Estimates for ideal, clean interfaces

crystal, method, remark, result
Fm-3m Pb(111) on R-3m NaRhO2(10-14), ML-estimated r2SCAN+rVV10, this method failed a lab check: work of separation, interface separation energy 1.21 J/m2
film of α-Ga(111) on tetragonal TiAl(110), ML-estimated r2SCAN+rVV10, -, interface separation energy 2.52 J/m2
film of cubic Co₂MnGa(110) on bcc Cr(110), ML-estimated r2SCAN+rVV10, -, interface separation energy 4.92 J/m2
film of orthorhombic Rb₂S₃(100) on rhombohedral CaCN₂(011̄2), ML-estimated r2SCAN+rVV10, -, interface separation energy 0.45 J/m2
film of B2 ErMg(110) on rhombohedral LaCuO₃(101̄4), ML-estimated r2SCAN+rVV10, -, interface separation energy 6.49 J/m2
film of fcc Pt(111) on cubic CoSi₂(110), ML-estimated r2SCAN+rVV10, -, interface separation energy 4.56 J/m2
film of MoSi2-type TaNi₂(001) on cubic PbSe(111), ML-estimated r2SCAN+rVV10, this method failed a lab check: work of separation, interface separation energy 1.43 J/m2
K(110) on ZrC(110) (rock salt structure), ML-estimated r2SCAN+rVV10, "this method has passed no lab check, and failed one on pairs that react", work of interfacial separation per unit area 0.97 J/m2
film of cubic ZrN(100) on tetragonal VNi₃(101), ML-estimated r2SCAN+rVV10, -, interface separation energy 3.41 J/m2
film of B2 HoMg(100) on TaN(101̄1) (P6̄2m), ML-estimated r2SCAN+rVV10, -, interface separation energy 3.26 J/m2
Au(001) deposited on C54-structured TiSi₂(001), ML-estimated r2SCAN+rVV10, "this method has passed no lab check, and failed one on pairs that react", work of interfacial separation per unit area 2.72 J/m2
film of orthorhombic FeAl₆(100) on cubic ScNiBi(110), ML-estimated r2SCAN+rVV10, this method failed a lab check: work of separation, interface separation energy 2.23 J/m2
film of tetragonal CuAu(110) on hexagonal AuSn(101̄0), ML-estimated r2SCAN+rVV10, -, interface separation energy 1.79 J/m2
film of orthorhombic CoGe₂(110) on hexagonal NbN(101̄2), ML-estimated r2SCAN+rVV10, -, interface separation energy 4.12 J/m2
film of hexagonal Pm(0001) on cubic Nb₃Ge(111), ML-estimated r2SCAN+rVV10, -, interface separation energy 3.1 J/m2
film of cubic CdSe(110) on γ-Sr₂GeSe₄(100), ML-estimated r2SCAN+rVV10, -, interface separation energy 0.55 J/m2
film of orthorhombic CoGe₂(110) on CsCl-type PrCd(111), ML-estimated r2SCAN+rVV10, -, interface separation energy 2.88 J/m2
film of CsCl-type TmTl(100) on tetragonal Sn(101), ML-estimated r2SCAN+rVV10, -, interface separation energy 2.34 J/m2
P63/mmc Nd(0001) on I41md TaAs(101), ML-estimated r2SCAN+rVV10, -, interface separation energy 3.17 J/m2
film of fcc Al(111) on FeB-type ZrGe(001), ML-estimated r2SCAN+rVV10, -, interface separation energy 1.87 J/m2
film of orthorhombic Ni₃B(001) on tetragonal Nb₅Si₃(100), ML-estimated r2SCAN+rVV10, -, interface separation energy 4.76 J/m2
film of cubic ZrN(100) on scheelite-type ZrGeO₄(001), ML-estimated r2SCAN+rVV10, this method failed a lab check: work of separation, interface separation energy 2.01 J/m2
film of orthorhombic ScSi(010) on fcc Ag(110), ML-estimated r2SCAN+rVV10, -, interface separation energy 2.31 J/m2
I4/mmm Y2BiO2(001) on P63/mmc Mg(0001), ML-estimated r2SCAN+rVV10, -, interface separation energy 1.66 J/m2